Output of a DFT surrogate for known or invented materials (not first-principles results)

Sr3Co on amorphous Al2O3; ML-r2SCAN meta-GGA (remark: a learned potential made the glass; this method failed a lab check); Φ_m,eff 3.25 eV
TcSn on amorphous HfO2; ML-r2SCAN meta-GGA (remark: a learned potential made the glass; this method failed a lab check); Φ_m,eff 4.35 eV
largely disordered ZrLu on amorphous HfO2; ML-r2SCAN meta-GGA (remark: a learned potential made the glass; this method failed a lab check); Φ_m,eff 3.41 eV
Sr₃Sb–a-HfO₂ interface; ML-r2SCAN meta-GGA (remark: a learned potential made the glass; this method failed a lab check); Φ_m,eff 3.20 eV
Al₃Mo–a-ZrO₂ interface; ML-r2SCAN meta-GGA (remark: a learned potential made the glass; this method failed a lab check); Φ_m,eff 3.68 eV
Ni₃Re–a-HfSiO₄ interface, with 4.5 interfacial O atoms per nm²; ML-r2SCAN meta-GGA (remark: a learned potential made the glass; this method failed a lab check); Φ_m,eff 5.26 eV
LaAl on amorphous SiO2; ML-r2SCAN meta-GGA (remark: a learned potential made the glass; this method failed a lab check); Φ_m,eff 3.12 eV
FeNb–a-ZrO₂ interface; ML-r2SCAN meta-GGA (remark: a learned potential made the glass; this method failed a lab check); Φ_m,eff 3.91 eV